dicobalt chloride trihydroxide (Co2(OH)3Cl) (C2/m, No. 12)
functional: ML-r2SCAN+U shifted to the HSE06 gap
photovoltaic efficiency limit of a 0.5 μm film from direct optical transitions: 0.0 %

CrP2O3F3 (Pmn2_1, No. 31)
functional: ML-r2SCAN+U
Young's modulus: 28.4 GPa